# Neural-network predictions for known or invented materials (not calculations)

compound & space group & system & method & remark & result \\
\hline
CdCo2Se4 & I-4m2 & - & ML-DFT (r2SCAN) & - & average interband ε₂ between 800 and 2500 nm 10.8 \\
RuSe2 & Pa-3 & - & ML-r2SCAN+rVV10 & - & estimated direct band gap 0.66 eV \\
Ti9Al6Cu17Sn4 & P-3m1 & neutral Al vacancy, Al-rich & ML-DFT (r2SCAN) & - & defect formation energy without geometry optimisation 2.42 eV \\
Sm2Pa6In3Fe12P10 & R3m & - & ML-DFT (r2SCAN) & - & figure of merit ρλ along the optimal transport axis 35.3 ×10⁻¹⁶ Ω m² \\
Ba2CdZnO2Se2 & P3m1 & - & ML-DFT (r2SCAN) & - & K 53 GPa \\
LiSbO2 & R3m & V(Li) defect & ML-hybrid DFT (HSE06) & further charges may be stable & E_CBM - E(0/−) 2.98 eV \\
Zr3Co3Al2 & P63/mcm & - & ML-DFT (r2SCAN) & - & imaginary part of the interband dielectric function at 1.25 eV 33.4 \\
Er9InAg2Sn3S21 & P1 & - & ML-DFT (r2SCAN) & - & largest longitudinal open-circuit electric field per unit uniaxial stress 71 mV m/N \\
(31-1) Pd2GeO6 surface & C2/m & from the bulk band edges & ML-DFT (r2SCAN) & - & electron affinity (EA) 6.22 eV \\
ScLaRh & Cmcm & - & ML-DFT (r2SCAN) & - & real permittivity ε′ at 633 nm -1.8 \\
NiCu5Au6 & Immm & - & ML-DFT (r2SCAN) & - & width of the photon-energy range with hyperbolic dispersion 0.000 eV \\
Ti4Co2CuRu & P-4m2 & - & ML-DFT (r2SCAN) & - & spin polarisation of the current 28 % \\
(100) CuAl2AsTe2 surface & I-4m2 & - & ML-r2SCAN+rVV10 & - & height of occupied surface states above the valence-band maximum (VBM) 0.219 eV \\
Mn2ZrGa4O12 & P4/nbm & - & ML-r2SCAN+U & - & highest zone-center longitudinal optical phonon frequency 795 cm⁻¹ \\
Ti5Cu3Ru2Au5O15 & P21/c & - & ML-DFT (r2SCAN) & - & r2SCAN band gap without spin-orbit coupling 0.39 eV \\
Ba3Cu2O5 & Immm & - & ML-r2SCAN+U & - & vibrational free energy at 1000 K -325 meV per atom \\
Y3In2Ga9 & Immm & - & ML-DFT (r2SCAN) & - & lowest plasmon energy ħω_pl 13.8 eV \\
MgPt(CO3)2 & Pc & - & ML-DFT (r2SCAN) & - & vibrational free energy at 298 K 86 meV per atom \\
Fe2Co3O8 & P63mc & - & ML-r2SCAN+U shifted to the HSE06 gap & - & n(589 nm) 3.25 \\
Zn3Bi2TeO9 & P-3c1 & - & ML-DFT (r2SCAN) & - & electronic part of the polarisability (αel) 25.6 Å³ per formula unit \\
SrCuZnAl3 & P-6m2 & - & ML-DFT (r2SCAN) & - & solar absorptance at zero transmittance 35.5 % \\
SnIr2 & I41/amd & - & ML-DFT (r2SCAN) & - & −Re(ε)/Im(ε) at a wavelength of 633 nm 0.05 \\
TiAuSi & I4/mmm & - & ML-DFT (r2SCAN) & - & cohesive energy (E_coh) 4.77 eV/atom \\
SbOI & Cc & - & ML-r2SCAN+rVV10 & - & E_ZPE 36.5 meV per atom \\
Sr3Mg2Ag & Cmmm & - & ML-DFT (r2SCAN) & - & imaginary part of the interband dielectric function at 1.5 eV 6.8 \\
Bi4TiO8 & C2/m & - & ML-r2SCAN shifted to the HSE06 gap & - & coefficient of direct absorption for 589 nm light 0.0 per μm \\
Pnma PtSi(100) on Pm-3n Mo3Ga(100) & - & - & ML-r2SCAN+rVV10 & - & contact potential Vc 0.99 eV \\
EuMgCo4As2N2 & R-3 & - & ML-DFT (r2SCAN) & - & universal anisotropy 0.60 \\
TiV3Ge2C2 & P3m1 & - & ML-DFT (r2SCAN) & - & lowest plasmon energy ħω_pl 19.8 eV \\
Ti2MgSn & Immm & - & ML-DFT (r2SCAN) & - & Poisson ratio 0.242 \\
Nb5Hf10ZnB4 & P4/m & - & ML-DFT (r2SCAN) & - & width of the photon-energy range with hyperbolic dispersion 0.000 eV \\
InZr2Mg6 & P6/mmm & - & ML-DFT (r2SCAN) & - & second-order elastic constant C12 36 GPa \\